Estimates, from a fitted model

For each compound: ML-estimated lattice constant a [Å]; ML-estimated bulk modulus K [GPa]
RbTaPd3S9 (P-6c2) is 8.23 24.7
ZnPtSr (P6̄2m, hexagonal) is 5.930 72
Ta5Ge3Al (P63/mcm) is 7.97 195
Ba(ZnN)2 (I4/mcm) is 4.744 86
KCuP3O9 (R3) is 8.49 33.3
AlYSi₃ (I4mm, tetragonal) is 4.241 84
GaZn₂AgS₄ (F4̄3m, cubic) is 5.558 72
SmNaSe₂ (R3̄m, rhombohedral) is 4.179 39.1
Al₄TlF₁₃ (I4/m, tetragonal) is 7.99 52
Zr₂La₂S₇ (Fd3̄m, cubic) is 11.08 79
LaBr (P6₃/mmc, hexagonal) is 4.002 49.8
K4W2Br10O (I4/mmm) is 9.15 15.7
CrBaH₆ (R3̄, rhombohedral) is 6.84 28.4
K2Cr9Se11 (R-3c) is 6.98 42.3
Ni₄CdNd (F4̄3m, cubic) is 6.85 127
ReHgSr₂O₆ (Fm3̄m, cubic) is 6.87 133
Sr4Ga3Si3O15 (P63/m) is 8.47 122
RuTl₄Mg (I4/mcm, tetragonal) is 7.57 59
Ru₄ZrP₁₂ (Im3̄, cubic) is 8.00 182
Zn₀.₅Cu₀.₅CrGaO₄ (Fd3̄m, cubic) is 8.17 184
CuZnSrAs₂ (P3̄m1, trigonal) is 4.194 59
GaSrGeH (P3m1, trigonal) is 4.232 49.9
Sn₂NiCu (P3̄m1, trigonal) is 4.019 100
BaSc₀.₉₇Yb₀.₀₃Co₂O₅ (P4/nmm, tetragonal) is 3.938 119